Estimates, from a fitted model

For each compound: ML-estimated band gap [eV]; ML-estimated high-frequency dielectric constant; ML-estimated static dielectric constant; ML-estimated volume per atom [Å³]
S0.99Te0.01, 2.62 4.87 6.1 25.9
La3InSe6, 1.46 8.1 20 27.0
ordered CuTe0.5S1.5, 1.32 9.0 12 19.85
CaAu2S2, 2.25 6.8 12 22.0
Er3La9Ge2S15Br14, 2.87 4.96 13 26.7
Cd4As1.92P0.08I3, 1.89 6.8 13 30.7
Ca3BCBr2N, 2.88 4.07 9 21.0
Co0.31Pb0.69Au2O4, 1.54 7.0 13 13.87
CsK2As0.2Sb0.8, 1.00 6.5 14 39.5
Y2.8Gd0.2Si5N9O (space group Pbcm), 4.07 4.72 14 11.92
Na4ErSbPbO8, 2.89 3.41 12 13.01
Zn0.78Hg0.22Se, 1.52 6.8 11 23.8
Na2Hf6O13, 5.54 3.89 17 12.28
Zn0.6Cd0.4Se, 2.18 6.1 9 24.8
CdSrSiSe4, 2.91 5.7 11 26.9
BaScAuS3, 2.11 6.9 17 22.5
MoFeDyO6, 2.00 4.55 17 13.15
Ca0.9Sr0.1La2S4, 2.72 6.6 21 23.5
AuBa3N3 (space group P63/m), 0.62 8.6 19 23.9
AsRuSe, 0.99 18.1 25 17.34
EuBr3O9, 3.44 3.45 8 15.27
Li0.5Ag0.5InMo2O8, 2.78 4.15 10 14.35
HfTe0.13O1.87, 3.72 4.87 19 12.72
Ga0.96In0.04CuSe2, 1.63 7.7 11 21.9